Estimates, from a fitted model

Table. ML-estimated elastic constant C12 [GPa].
Fe0.9Os0.1 130
trigonal Zn(HS)2 (P-3m1) 22
Rb5Te2I12Cl 10
Rb0.67Na0.33Br (Fm-3m) 7.2
LaTa6Se4 80
Ti3Ge4 71
Cr0.05Tm0.95AsO4 54
Mg0.32Ni0.68O 120
Na3ErI6 10
GdTl9Ag4Te8 22
YAlCu2 67
Fe0.18Ni0.82 150
Ir0.91Re0.09 210
Pr0.97Gd0.03 22
Eu2Ni3F10 60
Cs2AgScCl6 19